# Machine-learning estimates

We ran ML-DFT (r2SCAN) on K2Y4Cu4Te9 (C2/m) and found that its gap to the next-higher conduction band is 0.27 eV.
We ran ML-DFT (r2SCAN) on SrZn(CN2)2 (P21/m, monoclinic) and found that its gap to the next-higher conduction band is 0.36 eV.
We ran ML-r2SCAN+rVV10 on Zn4Ag2GeTe3Se4 (Pna21, orthorhombic) and found that its gap to the next-higher conduction band is 0.59 eV.
We ran ML-DFT (r2SCAN) on Cs16MgZn3F24 (P4mm, tetragonal) and found that its gap to the next-higher conduction band is 0.61 eV.
We ran ML-DFT (r2SCAN) on TiAs2Se6 (P42/m, tetragonal) and found that its gap to the next-higher conduction band is 0.03 eV.
We ran ML-DFT (r2SCAN) on Ba2LaVN4 (Pmn21) and found that its gap to the next-higher conduction band is 0.23 eV.
We ran ML-r2SCAN+rVV10 on C6H14N8O4 (P21/c, monoclinic) and found that its gap to the next-higher conduction band is 0.01 eV.
We ran ML-r2SCAN+rVV10 on HfTi2O6 (P-1, triclinic) and found that its gap to the next-higher conduction band is 0.04 eV.